Machine-learning estimates, not calculations

We ran ML-predicted DFT-HSE06 on the S_O-Y_Hf associate in ferroelectric orthorhombic hafnium(IV) oxide and found that its E_bind ((S_O–Y_Hf)• formed from S_O•• + Y_Hf′, positive means attraction) is 0.54 eV.
When the Cu_Hf-Fe_i associate in hafnium zirconate (No. 7) (alloy in an ordered configuration) is calculated with estimated DFT-HSE06, the E_bind ((Cu_Hf–Fe_i)••• formed from Cu_Hf× + Fe_i•••, positive means attraction) is 1.86 eV.
We ran ML-DFT-HSE06 on the N_C-Sn_Si associate in 4H-carborundum and found that its E_bind ((N_C–Sn_Si)′ formed from N_C• + Sn_Si× + 2 e⁻, positive means attraction) is 0.52 eV.
When C on Zr's site next to Ga on Zr's site in monoclinic ZrO2 (P21/c) is calculated with surrogate DFT-HSE06, the E_bind (neutral defects, positive means attraction) is 0.97 eV.
When interstitial O next to interstitial O in diamond cubic Si (Fd-3m) is calculated with ML-estimated DFT-HSE06, the E_bind ((O_i–O_i)× formed from O_i× + O_i×, positive means attraction) is 0.64 eV.
We ran ML-predicted DFT-HSE06 on Bi on Ge's site next to a vacancy of Ge in diamond-cubic Ge (Fd-3m) and found that its E_bind ((Bi_Ge–V_Ge)′ formed from Bi_Ge• + V_Ge′′, positive means attraction) is 1.48 eV.
We ran surrogate DFT-HSE06 on the Na_Si-Li_i associate in α-quartz silicon(IV) oxide (No. 154) and found that its E_bind ((Na_Si–Li_i)•• formed from Na_Si• + Li_i•, positive means attraction) is 0.11 eV.
We ran ML-predicted DFT-HSE06 on the Mo_W-Zr_W associate in 2H-tungsten(IV) selenide and found that its E_bind (neutral defects, positive means attraction) is -0.05 eV.
We ran estimated DFT-HSE06 on the P_Si-Zn_Si associate in beta-trisilicon tetranitride and found that its E_bind (neutral defects, positive means attraction) is 5.03 eV.
When the Al_Cu-Sn_Cu associate in cuprite (red copper oxide) is calculated with ML-estimated DFT-HSE06, the E_bind ((Al_Cu–Sn_Cu)••• formed from Al_Cu•• + Sn_Cu•, positive means attraction) is -0.99 eV.
We ran ML-DFT-HSE06 on Sn on In's site next to Te on O's site in InGaZnO4 (P2/m) (an ordered alloy) and found that its E_bind ((Sn_In–Te_O)••••• formed from Sn_In• + Te_O••••, positive means attraction) is -1.42 eV.
When the As_O-H_i associate in beta-gallium sesquioxide is calculated with ML-DFT-HSE06, the E_bind (neutral defects, positive means attraction) is 2.39 eV.